These calculated values have been blurred a little, so none is exact

At the approximate r2SCAN level, vacancy-mediated Mg_Ga (V_Ga partner), q = -4 in wurtzite GaN (remark: The guest and the vacancy have formal charges of one sign, so they may repel, and be kept together only by the definition) shows a kinetic barrier to long-range diffusion (within the (0 0 1) plane) of 2.52 eV.
At the approximate HSE06 level, interstitial H and S at a site normally held by O side by side in monoclinic HfO2 (remark: S_O–H_i(+7) is lower with its parts further apart; S_O–H_i(+7) may not be converged; S_O–H_i(+5) may not be converged; a level of S_O–H_i may be missing) shows a +7/+5 ionization level above the VBM of 0.92 eV.
According to approximate HSE06, the first-neighbour pair formed by the Si-on-As substitution and substitutional Be on the Ga site in zinc-blende GaAs has a transition level above valence band (0/-1) of 0.14 eV.
According to approximate HSE06, the Be_Al-C_N pair in wurtzite AlN has a E(0/-1) − E_VBM of 1.49 eV.